formula & functional & remark & formation energy [eV/atom] \\
\hline
Sr$_{0.43}$Si$_{0.4}$Ta$_{0.17}$O$_{1.31}$N$_{0.23}$ glass & ML-DFT-r2SCAN & a learned potential made the glass & -2.8 \\
La$_{0.56}$Si$_{0.4}$Ta$_{0.04}$O$_{1.12}$N$_{0.41}$ glass & ML-DFT-r2SCAN & a learned potential made the glass & -2.8 \\
Sc$_{0.47}$Si$_{0.43}$Mg$_{0.1}$O$_{1.21}$N$_{0.3}$ glass & ML-DFT-r2SCAN & a learned potential made the glass & -2.9 \\
Si$_{0.83}$Mg$_{0.17}$O$_{0.91}$N$_{0.61}$ glass & ML-DFT-r2SCAN & a learned potential made the glass & -2.1 \\